Surrogate-model predictions

Compound, Functional, Remark, W_sep [J/m^2]
P63/mmc MoTe2(0001) on P63mc AlN(0001)B, surrogate r2SCAN+rVV10, -, 0.54
interface between tungsten(110) and δ-MoN-type molybdenum mononitride (10−10), surrogate r2SCAN+rVV10, "this method has passed no lab check, and failed one on pairs that react", 4.11
Fm-3m YSb(100) on I4/mmm CaO2(001), surrogate r2SCAN+rVV10, this method failed a lab check: work of separation, 1.49
cubic HoRh(100)/tetragonal titanium diantimonide (110), surrogate r2SCAN+rVV10, -, 3.16
cubic zirconium dodecaboride (100)/tantalum nitride (10-10) [P-62m], surrogate r2SCAN+rVV10, -, 4.17
hexagonal tantalum disulfide (0001)/cubic copper(100), surrogate r2SCAN+rVV10, -, 1.77
tetragonal Hf3Te2(001)/tetragonal silver indium selenide (101), surrogate r2SCAN+rVV10, this method failed a lab check: work of separation, 0.3
Pm-3m TmIn3(100) on Fm-3m Al(111), surrogate r2SCAN+rVV10, -, 1.69
orthorhombic tungsten diphosphide (010)/trigonal magnesium chloride (0001), surrogate r2SCAN+rVV10, this method failed a lab check: work of separation, 0.17
hexagonal zirconium(10-11)/orthorhombic Bi2Al4O9(010), surrogate r2SCAN+rVV10, this method failed a lab check: work of separation, 3.43
cubic HoHg(110)/hexagonal V2GaC(10-10), surrogate r2SCAN+rVV10, -, 2.05
rhombohedral Ti5Al2C3(0001)/trigonal beryllium fluoride (10-10), surrogate r2SCAN+rVV10, this method failed a lab check: work of separation, 1.71
tetragonal diplatinum silicide (100)/hexagonal ruthenium(10-10), surrogate r2SCAN+rVV10, -, 4.2
cubic LaPb3(110)/orthorhombic Ti9Se2(010), surrogate r2SCAN+rVV10, -, 1.56
interface between rhenium(0001) and rutile-type osmium dioxide (110), surrogate r2SCAN+rVV10, "this method has passed no lab check, and failed one on pairs that react", 2.9
I4/mmm In(001) on P4/mmm FePd(101), surrogate r2SCAN+rVV10, -, 2.33
hexagonal Nb4AlC3(0001)/hexagonal molybdenum phosphide (10-11), surrogate r2SCAN+rVV10, -, 4.4
hexagonal erbium(0001)/orthorhombic indium(I) bromide (010), surrogate r2SCAN+rVV10, this method failed a lab check: work of separation, 1.76
RuAl(110) on TaN-ended TaN(0001) (ε-TaN structure), surrogate r2SCAN+rVV10, "this method has passed no lab check, and failed one on pairs that react", 2.77
rhombohedral nickel(II) sulfide (02-21)/orthorhombic tin sesquisulfide (001), surrogate r2SCAN+rVV10, this method failed a lab check: work of separation, 0.52
orthorhombic ZrPtGe(001)/orthorhombic hafnium pentatelluride (010), surrogate r2SCAN+rVV10, -, 1.2
P63/mmc Mo2GaC(10-12) on P-3m1 SrMg2Bi2(10-11), surrogate r2SCAN+rVV10, this method failed a lab check: work of separation, 1.49
rhombohedral KPrTe2(0001)/cubic gallium nitride (110), surrogate r2SCAN+rVV10, -, 0.48
Hf(0001) on Ta2O5(110) (B-type pentoxide structure), surrogate r2SCAN+rVV10, this method failed a lab check: a work of adhesion's change between two substrates, 2.52
cubic copper(111)/monoclinic PbTi3O7(001), surrogate r2SCAN+rVV10, this method failed a lab check: work of separation, 1.05
interface between indium(101) and Ti-ended 211 MAX-type titanium tin carbide (0001), surrogate r2SCAN+rVV10, "this method has passed no lab check, and failed one on pairs that react", 3.13
trigonal magnesium antimonide (10-11)/tetragonal barium hydride chloride (101), surrogate r2SCAN+rVV10, -, 0.68
Pm-3m HoHg(111) on P-3c1 Mg4Nb2O9(0001), surrogate r2SCAN+rVV10, this method failed a lab check: work of separation, 2.21
cubic cadmium fluoride (110)/cubic silicon(100), surrogate r2SCAN+rVV10, -, 1.47
Fddd TiSi2(010) on P63/mmc Ti2GaC(0001), surrogate r2SCAN+rVV10, -, 3.86
hexagonal PtSn(10-10)/rhombohedral barium titanate (11-20), surrogate r2SCAN+rVV10, this method failed a lab check: work of separation, 1.05
tetragonal Hf3Si2(111)/tetragonal silver aluminum sulfide (110), surrogate r2SCAN+rVV10, this method failed a lab check: work of separation, 2.25